These calculated values have been blurred a little, so none is exact.

Our approximate r²SCAN estimate of the pairing energy (isolated defects minus complex) for Sb_Si⁺ + Nᵢ⁰ → (Sb_Si–Nᵢ)⁺ for Sb on Si's site next to interstitial N in diamond cubic Si (Fd-3m) is about 0.0 eV.
Our approximate HSE06 estimate of the pairing energy (isolated defects minus complex) for neutral pair from neutral constituents for the B_Ga–Mg_Ga complex in zinc-blende GaAs is about 0.17 eV.
The predicted Arrhenius activation energy for diffusion for Cu-vacancy-assisted migration of Cu-site Mn in fcc Cu, using approximate r²SCAN, is 1.7 eV.
The approximate HSE06 (Ansatz, on a learned potential's structure, mesh ang: 24) average segregation energy per defect for a Σ3(112) GB in W with Si segregated to the small-volume substitutional site is -0.10 eV.
The approximate r²SCAN result for the interstitial energy in the In₀.₅Ga₀.₅P interior with respect to the main interface site of In₀.₅Ga₀.₅P on GaAs(001) with F incorporated interstitially at the interface (impurity sheet density 1.56×10¹⁴ cm⁻²) is about 0.19 eV.
For a system consisting of Sb in place of N at the interface of In0.25Ga0.75N on GaN(0001) (2.85×10¹⁴ per cm²), the approximate r²SCAN partition energy in In₀.₂₅Ga₀.₇₅N relative to GaN is about -0.47 eV.
For reference, the approximate r²SCAN+rVV10 with HSE06 band edges conduction band step from Bi₂Te₂S to BN for a bilayer with BN on top of Bi₂Te₂S is 4.05 eV.
Approximate HSE06 barrier to migration along the (0 0 1) plane for diffusion of interstitial Sb in tetragonal SnO (q=+1): about 0.40 eV.
Approximate HSE06 puts the metastable charge-state transition level (2-/-) under the CBM for the Si_Al–Nᵢ complex in wurtzite AlN (P6₃mc) (remark: the host may rearrange around Si_Al–N_i(-2)) at 1.2 eV.
Here the valence band step from Hg₀.₃₁₂₅Mg₀.₆₈₇₅Te to MgTe for the MgTe/Mg₀.₆₈₇₅Hg₀.₃₁₂₅Te heterojunction grown on CdTe(110) is given by approximate HSE06 + SOC as -0.3 eV.
The table lists the approximate HSE06 + SOC conduction band step from InAs₀.₀₆₂₅P₀.₉₃₇₅ to In₀.₈₇₅Ga₀.₁₂₅As₀.₉₃₇₅P₀.₀₆₂₅ for the InP₀.₉₃₇₅As₀.₀₆₂₅/In₀.₈₇₅Ga₀.₁₂₅As₀.₉₃₇₅P₀.₀₆₂₅ heterojunction grown on InP(110) as about -0.26 eV.
For the interface of Si on Si0.75Ge0.25(001) (remark: the alloy is an ordered stand-in), approximate r²SCAN gives the valence band step from Si₀.₇₅Ge₀.₂₅ to Si as 0.10 eV.
For the Cl_S–Cl_S complex in 2H-WS₂, the donor ionization energy (0/+) expected from approximate HSE06 is about 0.9 eV.
Question: For antimony substituted for arsenic or phosphorus at the interface between In₀.₅Ga₀.₅As and the InP(001) substrate (impurity sheet density 0.72×10¹⁴ cm⁻²), what is the energy of segregation to the interface from within InP in approximate r²SCAN? Answer: about 0.00 eV.
For the Ru grain boundary on (101̄1) with interstitial hole 1 occupied by C, approximate LDA (Quantum ESPRESSO, on a learned potential's structure, mesh ang: 32) gives the average segregation energy per defect as about -0.79 eV.
For Be in place of Ge or Si at the interface of Si0.5Ge0.5 on Si(001) (1.69×10¹⁴ per cm²) (remark: the alloy is an ordered stand-in), we find the approximate HSE06 solute energy relative to the main interface site (substituted for Si, second atomic layer on the Si₀.₅Ge₀.₅ side) to be about -0.01 eV.
For the Fe_Ga–P_N complex in wurtzite GaN (P6₃mc), the pairing energy (isolated defects minus complex) for neutral pair from neutral constituents at the approximate HSE06 level of theory is about -0.24 eV.
